Machine-learning estimates, not calculations

Q: What does surrogate HSE06 give for a vacancy left by a missing Hf atom paired with Na substituting for Hf at nearest-neighbour distance in monoclinic HfO2 [P21/c]?
A: The binding energy evaluated at the host's own trapped hole's level is 0.29 eV.

Q: What does estimated HSE06 give for the Te_N-Y_Ga pair in hexagonal GaN?
A: The neutral complex dissociation energy is -0.02 eV.

Q: What does estimated HSE06 give for a complex of substitutional As on the Si site and an extra Be atom between lattice sites at nearest-neighbour separation in 4H-SiC?
A: The pair binding energy for a Fermi level at the conduction band's bottom is 0.23 eV.